Properties predicted by machine learning (not calculations):

SiSe2 (space group P-1), (0 0 1) surface plane by ML-r²SCAN+rVV10 => surface energy 0.11 J/m^2
NaAsTe2 (space group C2/c) by ML-r²SCAN+rVV10 => hole effective mass m_h* 0.70 mₑ
LaNdSm2S3O3 (space group P1) by ML-r²SCAN+rVV10 => heat of formation -3.25 eV atom⁻¹
In0.25Al0.0625Ga0.6875Sb/GaAs on GaAs(001) by ML-HSE06+SOC (remark: this method failed a lab check) => barrier height for electrons going from the first layer to the second layer -0.02 eV
a-Ga–Ge–Sb–Te–S (24 at.% Ga, 11 at.% Ge, 22 at.% Sb, 33 at.% Te and 10 at.% S) by ML-HSE06 (remark: a learned potential made the glass) => predicted electronic band gap ignoring tail states 1.53 eV
hexagonal TiSe(10-10)/tetragonal SnO2(100) by ML-r²SCAN+rVV10 (remark: this method failed a lab check) => ideal work of separation (W_sep) 1.74 J/m^2
Pd(111) contact to ML PbI2 by ML-r²SCAN+rVV10 with HSE06 band edges (remark: this method failed a lab check) => electron Schottky barrier 0.66 eV
tetragonal LaOCl(001)/trigonal AgScSe2(0001) heterointerface by ML-r²SCAN+rVV10 with HSE06 band edges => barrier height for holes going from the film to the substrate -3.91 eV
Ca2Th4P5 (space group P-3m1) by ML-r2SCAN => modulus of elasticity in shear 35.2 GPa
LiSmSe2 (space group I41/amd), (1 0 0) surface plane, from the bulk band edges by ML-HSE06 (remark: 4f levels left out) => ionization potential (IP) 5.53 eV
Mg2GeS4 (space group Pmn21), (1 0 1) surface plane by ML-r2SCAN => surface energy 0.46 J/m^2
In0.875Al0.125P/Al0.375Ga0.625As0.25P0.75 interface grown on GaAs(001) by ML-HSE06+SOC (remark: this method failed a lab check) => barrier height for electrons going from the first layer to the second layer 0.05 eV